Surrogate-model predictions

1. SiC (F-43m), N(i) with charge +3, 3C: estimated r2SCAN rate-limiting migration barrier 2.5 eV